At the ML-PBEsol+SOC level, Li3Tl [Fm-3m] shows an electrical resistivity at 300 K of 18.9 μΩ·cm.

At the ML-r2SCAN level, LiPd2Cu2 [R-3m] shows an electrical resistivity at 300 K of 3.98 μΩ·cm.

According to ML-r2SCAN, Ru3Pt2 [R-3m] has an electrical resistivity at 300 K of 12.0 μΩ·cm.

According to ML-r2SCAN, Sc3Ag2C [Cmmm] has an electrical resistivity at 300 K of 46.2 μΩ·cm.

At the ML-r2SCAN level, Ca6Al18AgAu3 [Cm] shows an electrical resistivity at 300 K of 25.7 μΩ·cm.

According to ML-r2SCAN, ScNiSi2 [Pnma] has an electrical resistivity at 300 K of 28.5 μΩ·cm.

According to ML-r2SCAN, Zn3Sb2 [R-3m] has an electrical resistivity at 300 K of 47 μΩ·cm.

At the ML-PBEsol level, Ta3NbInB3C [Cmm2] shows an electrical resistivity at 300 K of 22.6 μΩ·cm.

According to ML-r2SCAN, La3SnN2 [I4/m] has an electrical resistivity at 300 K of 100 μΩ·cm.

At the ML-r2SCAN level, ZrBe7Nb12C19 [P2/m] shows an electrical resistivity at 300 K of 32.7 μΩ·cm.

At the ML-r2SCAN level, Ca12Sc6Ni3Pd2 [P4/mmm] shows an electrical resistivity at 300 K of 59 μΩ·cm.

According to ML-PBEsol+SOC, LaCoSi3 [I4mm] has an electrical resistivity at 300 K of 27.6 μΩ·cm.

According to ML-r2SCAN, Sc15Ge3Sb2Te10 [P4/mnc] has an electrical resistivity at 300 K of 39.6 μΩ·cm.

According to ML-r2SCAN, RuTh3N4 [Cmmm] has an electrical resistivity at 300 K of 37.5 μΩ·cm.

According to ML-r2SCAN, Y9Hf8Sb3Se4 [P3m1] has an electrical resistivity at 300 K of 86 μΩ·cm.

At the ML-r2SCAN level, FeAs [P4/nmm] shows an electrical resistivity at 300 K of 46.0 μΩ·cm.